Surrogate-model predictions

{"compound": "P6/mmm LaZn5(11-21) on P6/mmm YCu5(10-10)", "method": "ML-predicted r²SCAN+rVV10", "work of separation [J/m²]": 2.4}
{"compound": "C2221 Y3TaO7(110) on R-3m BaTiF6(11-20)", "method": "ML-predicted r²SCAN+rVV10", "work of separation [J/m²]": 0.7}
{"compound": "P63/mmc Tm(10-10) on an I4/mcm Co2B(211) substrate", "method": "ML-predicted r²SCAN+rVV10", "work of separation [J/m²]": 4.1}
{"compound": "P42/mnm Ti2N(110) on an Immm Na2PtO2(011) substrate", "method": "ML-predicted r²SCAN+rVV10", "remark": "this method failed a lab check: work of separation", "work of separation [J/m²]": 1.6}
{"compound": "P63/mmc Be(0001) on a Pm-3m LuPd(111) substrate", "method": "ML-predicted r²SCAN+rVV10", "work of separation [J/m²]": 3}
{"compound": "Im-3m W(110) on a Pnnm RuP2(001) substrate", "method": "ML-predicted r²SCAN+rVV10", "remark": "this method failed a lab check: work of separation", "work of separation [J/m²]": 4}
{"compound": "R-3m LiCoO2(10-14) on a Fd-3m ZnAl2O4(110) substrate", "method": "ML-predicted r²SCAN+rVV10", "work of separation [J/m²]": 1.4}
{"compound": "Fd-3m Bi2Ru2O7(100) on a Fm-3m YB12(100) substrate", "method": "ML-predicted r²SCAN+rVV10", "work of separation [J/m²]": 2.9}
{"compound": "P4/mbm Nb3Si2(100) on a Pnma TiSi(110) substrate", "method": "ML-predicted r²SCAN+rVV10", "work of separation [J/m²]": 3.7}
{"compound": "P4/mmm PdHg(111) on an Im-3m Ir3Ge7(100) substrate", "method": "ML-predicted r²SCAN+rVV10", "work of separation [J/m²]": 2.4}
{"compound": "P63/mmc AlTi4N3(0001) on a P42/mnm GeO2(101) substrate", "method": "ML-predicted r²SCAN+rVV10", "remark": "this method failed a lab check: work of separation", "work of separation [J/m²]": 5.9}
{"compound": "F-43m TiNiSn(100) on a Fd-3m ZnGa2O4(100) substrate", "method": "ML-predicted r²SCAN+rVV10", "work of separation [J/m²]": 2.8}